A fitted model's guesses for possibly hypothetical materials

ML-PBEsol predicts that B₂Mn₂O₇ (space group No. 122) has an E_f of -1.9 eV per atom.